# Approximate values from a learned model for materials that may not exist (not calculations)

Within ML-r2SCAN with HSE06's shift, melt-quenched amorphous Na₀.₄₇Al₀.₂₇Si₀.₂₆Ox (remark: a learned potential made the glass; this method failed a lab check) is found to have a predicted optical band gap (Tauc) of 5.2 eV.

Within ML-r2SCAN with HSE06's shift, melt-quenched amorphous Al₀.₆₆Ge₀.₃Mg₀.₀₄Ox (remark: a learned potential made the glass; this method failed a lab check) is found to have a predicted optical band gap (Tauc) of 4.7 eV.

Within ML-r2SCAN with HSE06's shift, melt-quenched amorphous Ta–Nb–Te (39 at.% Ta, 30 at.% Nb and 31 at.% Te) (remark: a learned potential made the glass; this method failed a lab check) is found to have a predicted optical band gap (Tauc) of 2.3 eV.

amorphous Si17Ge10Te73 was studied in ML-r2SCAN with HSE06's shift (remark: a learned potential made the glass; this method failed a lab check), where its predicted optical band gap (Tauc) equals 0.8 eV.

amorphous Hf65Pd22Ti13 oxide was studied in ML-r2SCAN with HSE06's shift (remark: a learned potential made the glass; this method failed a lab check), where its predicted optical band gap (Tauc) equals 3.9 eV.

Within ML-r2SCAN with HSE06's shift, melt-quenched amorphous Ta₀.₆₂Hf₀.₃₁Si₀.₀₇Ox (remark: a learned potential made the glass; this method failed a lab check) is found to have a predicted optical band gap (Tauc) of 4.8 eV.

melt-quenched amorphous LaPbOx (La:Pb = 91:9) was studied in ML-r2SCAN with HSE06's shift (remark: a learned potential made the glass; this method failed a lab check), where its predicted optical band gap (Tauc) equals 3.7 eV.

Within ML-r2SCAN with HSE06's shift, melt-quenched amorphous Ga–As–Sb–Se (12 at.% Ga, 16 at.% As, 11 at.% Sb and 61 at.% Se) (remark: a learned potential made the glass; this method failed a lab check) is found to have a predicted optical band gap (Tauc) of 1.5 eV.

Within ML-r2SCAN with HSE06's shift, melt-quenched amorphous Hf₀.₃₆Al₀.₃₃La₀.₃₁Ox (remark: a learned potential made the glass; this method failed a lab check) is found to have a predicted optical band gap (Tauc) of 5.7 eV.

melt-quenched amorphous Ti₀.₇₄Sc₀.₂₆Ox was studied in ML-r2SCAN with HSE06's shift (remark: a learned potential made the glass; this method failed a lab check), where its predicted optical band gap (Tauc) equals 4.1 eV.

Within ML-r2SCAN with HSE06's shift, amorphous Ba75Hf25 oxide (remark: a learned potential made the glass; this method failed a lab check) is found to have a predicted optical band gap (Tauc) of 4.3 eV.

Within ML-r2SCAN with HSE06's shift, melt-quenched amorphous Ge–As–Sb–S (9 at.% Ge, 15 at.% As, 20 at.% Sb and 56 at.% S) (remark: a learned potential made the glass; this method failed a lab check) is found to have a predicted optical band gap (Tauc) of 1.8 eV.

Within ML-r2SCAN with HSE06's shift, melt-quenched amorphous Nb₀.₇₅Ti₀.₁₃Ta₀.₁₂Ox (remark: a learned potential made the glass; this method failed a lab check) is found to have a predicted optical band gap (Tauc) of 4.2 eV.

Within ML-r2SCAN with HSE06's shift, melt-quenched amorphous Ge–Si–Te–Se (19 at.% Ge, 27 at.% Si, 11 at.% Te and 43 at.% Se) (remark: a learned potential made the glass; this method failed a lab check) is found to have a predicted optical band gap (Tauc) of 1.4 eV.

melt-quenched amorphous aluminum strontium hafnium oxynitride (Al₀.₇₅Sr₀.₁₃Hf₀.₁₂O₀.₄₀₈N₀.₇₂₅) was studied in ML-r2SCAN with HSE06's shift (remark: a learned potential made the glass; this method failed a lab check), where its predicted optical band gap (Tauc) equals 3.8 eV.

melt-quenched amorphous Ge–As–S (28 at.% Ge, 25 at.% As and 47 at.% S) was studied in ML-r2SCAN with HSE06's shift (remark: a learned potential made the glass; this method failed a lab check), where its predicted optical band gap (Tauc) equals 1.5 eV.

Within ML-r2SCAN with HSE06's shift, melt-quenched amorphous Nb₀.₅₅La₀.₄₅Ox (remark: a learned potential made the glass; this method failed a lab check) is found to have a predicted optical band gap (Tauc) of 4.6 eV.

Within ML-r2SCAN with HSE06's shift, melt-quenched amorphous In₀.₅Sn₀.₄₁Ge₀.₀₉Ox (remark: a learned potential made the glass; this method failed a lab check) is found to have a predicted optical band gap (Tauc) of 2.2 eV.

Within ML-r2SCAN with HSE06's shift, melt-quenched amorphous Si₀.₃₆Zn₀.₃₃Ca₀.₃₁Ox (remark: a learned potential made the glass; this method failed a lab check) is found to have a predicted optical band gap (Tauc) of 4.4 eV.

Within ML-r2SCAN with HSE06's shift, amorphous Si87P7Y6 oxide (remark: a learned potential made the glass; this method failed a lab check) is found to have a predicted optical band gap (Tauc) of 7.1 eV.

Within ML-r2SCAN with HSE06's shift, melt-quenched amorphous silicon barium oxynitride (Si₀.₅₃Ba₀.₄₇O₀.₆₁₂N₀.₆₁₂) (remark: a learned potential made the glass; this method failed a lab check) is found to have a predicted optical band gap (Tauc) of 3.6 eV.

amorphous Si95La5 oxynitride with 93% N was studied in ML-r2SCAN with HSE06's shift (remark: a learned potential made the glass; this method failed a lab check), where its predicted optical band gap (Tauc) equals 4.5 eV.

Within ML-r2SCAN with HSE06's shift, Si0.9Ga0.1O0.52N0.96 glass (remark: a learned potential made the glass; this method failed a lab check) is found to have a predicted optical band gap (Tauc) of 4.6 eV.

melt-quenched amorphous Mo–As–S (21 at.% Mo, 6 at.% As and 73 at.% S) was studied in ML-r2SCAN with HSE06's shift (remark: a learned potential made the glass; this method failed a lab check), where its predicted optical band gap (Tauc) equals 1.9 eV.